Neural-network predictions for possibly hypothetical materials (not simulated directly)

When Se and Sb on each other's sites in Sb2Se3 in Pnma (charge: 0) is calculated with ML-r²SCAN+rVV10, the ΔE for site exchange of a nearby atom pair is 2.0 eV.
We ran an ML model of the study of a defect (r²SCAN, against HSE06's band edges) on a C interstitial defect (C_{i}) in Bi2O2Te in I4/mmm (remark: further charges may be stable) and found that its mid-gap defect formation energy in the most favourable chemical-potential limit is 3.9 eV.
We ran ML-r²SCAN+rVV10 on monolayer bismuth oxybromide contacted by aluminum(110) and found that its unrelaxed W_sep is 0.3 J m-2.
When cubic SrPd2(110) on top of monoclinic aluminum niobate (110) is calculated with ML-r²SCAN+rVV10 (remark: this method failed a lab check), the work of separation (WoS) is 1.3 J m-2.
We ran ML-r²SCAN+rVV10 on V(110) on PbO(001) (litharge structure) (remark: this method failed a lab check) and found that its interfacial cleavage energy is 1.1 J m-2.
We ran ML-r2SCAN on Ag15Al5Mg4Rh4 in P-42m and found that its formation enthalpy is -0.2 eV atom⁻¹.
When Co on Ge's site in Ge5Si11 in Cm is calculated with ML-HSE06 (remark: further charges may be stable), the acceptor ionization energy (0/-) is 0.5 eV.
When a single tin impurity atom in Bi in R-3m is calculated with ML-r²SCAN+rVV10, the heat of solution with respect to the pure elemental solute is 0.2 eV.
We ran ML-r2SCAN on CaLa2NZn in P4/mmm and found that its formation enthalpy is -0.7 eV atom⁻¹.
When a (100)-oriented ErO4Pa surface in P4/mmm (from the bulk band edges) is calculated with ML-r2SCAN (remark: 4f levels left out), the ionization energy is 6.1 eV.
We ran ML-r²SCAN+rVV10 on matlockite-type neodymium oxychloride (001) on top of tetragonal nickel fluoride (110), lattice match 2 (remark: this method failed a lab check) and found that its work of separation (WoS) is 0.5 J m-2.
We ran ML-r²SCAN+rVV10 with HSE06 band edges on Na at the Pd position (Na_{Pd}) in P2Pd3S8 in P-3m1 (in the growth regime where the defect forms most readily) (remark: further charges may be stable) and found that its midgap formation energy is 0.9 eV.
We ran ML-r²SCAN+rVV10 on In3N2 in P-3m1 and found that its G is 34 GPa.
We ran ML-r2SCAN on C3Cr6Ni2Sr2 in P-3m1 and found that its G is 55 GPa.
We ran ML-HSE06 on AuF3H8N2Si10 in I222 and found that its high-frequency dielectric constant is 4.2.
We ran ML-r²SCAN+rVV10 on cubic lanthanum phosphide (100) on top of cubic zinc selenide (111)A (remark: this method failed a lab check) and found that its work of separation (WoS) is 0.9 J m-2.
When LaO24Sr8V4Y3 in R3m (temp. 300 K) is calculated with ML-r2SCAN, the lattice thermal conductivity without isotope scattering is 1.0 W m-1 K-1.
We ran ML-r²SCAN+rVV10 on rhombohedral alumina(11-23) on top of trigonal Ni2In3(10-10), lattice match 3 (remark: this method failed a lab check) and found that its work of separation (WoS) is 1.5 J m-2.
We ran ML-HSE06 on AgCl6H13N4Sr2 in P2_1/c and found that its predicted E_gap is 5.1 eV.
When CoCrMgO4 in P2_12_12_1 is calculated with ML-r2SCAN, the electron band mass is 3 mₑ.
We ran ML-r²SCAN+rVV10 with HSE06 band edges on interstitial Zn in MgZn3S4 in I-42m (in the growth that favours it most) (remark: further charges may be stable) and found that its midgap formation energy is 2.0 eV.
We ran ML-r²SCAN+rVV10 on Hf5P2Te4 in bilayer form (remark: this method failed a lab check) and found that its reversible work of separation per unit interface area is 0.38 J m-2.
We ran ML-r2SCAN on AlIr2Y2 in Cmce and found that its plasma energy ħω_p is 3.1 eV.
We ran ML-r2SCAN on N4Th3 in Fd-3m and found that its electronic dielectric permittivity ε_el (r2SCAN meta-GGA) is 7.5.